# A fitted model's guesses

Task: estimate the ML-r2SCAN result for Al2BaF8 (space group C2/m).
Answer: vibrational Helmholtz free energy at 1000 K -228 meV per atom

Q: What does ML-r2SCAN+U give for sodium triniobate (space group C2/m)?
A: The vibrational Helmholtz free energy at 1000 K is -222 meV per atom.